# Approximate values from a learned model for possibly hypothetical materials

Tl5Cu4Sc10Br4S16 (space group P2/m, monoclinic) by ML-r²SCAN+rVV10 -> estimated energy band gap 0.0 eV
Si3BC3N (space group R3m), Ge on B's site by ML-r²SCAN with HSE06 band edges (remark: further charges may be stable) -> acceptor level (0/1-) above Ev 2.5 eV
IrPd4ZnGe (space group P4/mmm, tetragonal) by ML-r²SCAN -> estimated energy band gap 0.0 eV
amorphous ScLaO3/GaAs insulator-semiconductor interface by ML-r²SCAN with hybrid band edges (remark: a learned potential made the glass; this method failed a lab check) -> CBO (ScLaO3 relative to GaAs) 2.0 eV
GaAl3N4 (space group P63mc, hexagonal), sulfur in an interstitial position (S_i) by an ML model of the study of a defect (r²SCAN, against HSE06's band edges, with one trapped carrier's self-interaction removed) (remark: further charges may be stable) -> defect formation energy E_f (EF at midgap, most favorable chemical potentials) 7.1 eV
NiAl(110) on WO3(001) (monoclinic tungsten trioxide structure) by ML-r²SCAN+rVV10 (remark: this method failed a lab check) -> work of separation (WoS) 0.9 J/m²
MoN (11-20)/HgCdTe2 (001) [zincblende (100)] junction by ML-r²SCAN+rVV10 (remark: this method failed a lab check) -> work of interfacial separation 1.3 J/m²
HTaBr6 (space group R-3, rhombohedral) by ML-r²SCAN+rVV10 -> effective mass of a hole (m*h) 2.3 m_e
stannite-type Cu2ZnSnS4, antisite copper on the zinc sublattice (Cu_Zn) by ML-DD-RSH-CAM (remark: further charges may be stable) -> acceptor level (0/1-) above Ev 0.8 eV
K6AlTlPo2Pd3 (space group P-1, triclinic) by ML-r²SCAN+rVV10 -> estimated energy band gap 0.6 eV
KHgF3 (100)/trigonal SiO2 (10-10) interface by ML-r²SCAN+rVV10 with HSE06 band edges -> VBO (KHgF3 relative to SiO2) 1.6 eV
MnAsSe4 (space group C2/m, monoclinic) by ML-r²SCAN+rVV10 -> estimated energy band gap 0.0 eV
CsNa2MnO4 (space group I-42m, tetragonal) by ML-HSE06 with spin-orbit coupling where it matters, averaged at 300 K, over all directions -> HSE06 mean hole effective mass mh* 6 m_e
PbI2 monolayer on an In (001) electrode by ML-r²SCAN+rVV10 with HSE06 band edges (remark: this method failed a lab check) -> n-SBH -0.2 eV
Hf5Si3–GaN (0001) interface by ML-r²SCAN -> interface energy per unit area 0.3 J/m²
glassy B0.66Si0.34O0.455N0.81 by ML-r²SCAN+rVV10 (remark: a learned potential made the glass) -> Young's modulus (Y) 119 GPa
Ac2AuF12 (space group P-1) by ML-r²SCAN+rVV10 -> modulus of rigidity (G) 18 GPa
corundum-type Mg4Nb2O9 by ML-r²SCAN+U -> electron effective mass 2.1 m_e
Bi2S3 (100)/InGaO3 (10-12) junction by ML-r²SCAN+rVV10 (remark: this method failed a lab check) -> work of interfacial separation 0.7 J/m²
ScAs (100)/InGaSb2 (100) [zincblende (110)] junction by ML-r²SCAN+rVV10 (remark: this method failed a lab check) -> work of interfacial separation 0.5 J/m²
Mg2Cd5HgTe4S4 (space group P4/nmm) by ML-HSEsol -> static relative permittivity 10
NiCu3Au4 (space group P4/mmm), Ni and Au on each other's sites, charge: 0 by ML-r²SCAN -> energy required to interchange two atoms on nearby lattice sites 0.1 eV
amorphous La2Hf2O7 on Si by ML-r²SCAN with hybrid band edges (remark: a learned potential made the glass; this method failed a lab check) -> CBO (La2Hf2O7 relative to Si) 1.8 eV
Pd2Si on ZnS(110) by ML-r²SCAN -> interface energy per unit area 1.4 J/m²
Mo3Si–CdSe (0001) interface by ML-r²SCAN -> interface energy per unit area 1.4 J/m²
Ca2VO3 (space group P-3m1, trigonal) by ML-HSE -> estimated energy band gap 3.2 eV
La2InGaSi3As3 (space group P-4m2) by ML-r²SCAN -> formation energy per atom -0.6 eV/atom
CrSc7Br12 (space group R-3, rhombohedral), (0001) facet, from the bulk band edges by ML-HSE -> valence band maximum below the vacuum level 4.2 eV
glassy As33Se67 by ML-r²SCAN+D3 (remark: a learned potential made the glass) -> estimated band gap Eg excluding band-tail states 1.7 eV
Li8ZrO6 (space group R-3, rhombohedral) by ML-r²SCAN -> B0 98 GPa
crystalline RuTi on top of amorphous HfSiO4 by ML-r²SCAN (remark: a learned potential made the glass; this method failed a lab check) -> WF_eff 4.2 eV
SnO monolayer on a Pd (100) electrode by ML-r²SCAN+rVV10 -> unrelaxed W_sep 2.5 J/m²